Within ML-r²SCAN+rVV10, the N12H10 (001) surface [P21/c] is found to have an IP of 6.3 eV.